Estimates for ideal, clean interfaces

ML-estimated r²SCAN+rVV10 predicts that GaP(110) [F4̄3m] with a TbNiSb(110) [F4̄3m] overlayer has a work of separation of 1.44 J/m².
ML-estimated r²SCAN+rVV10 predicts that GaP(110) [F4̄3m] with a PrAlO₃(011̄2) [R3̄c] overlayer has a work of separation of 1.07 J/m².